| compound | symmetry | theory | bulk modulus [GPa] |
|---|---|---|---|
| Sc3Al5Cu2Pd12Pt2 | C2/m | ML-DFT-r2SCAN | 166 |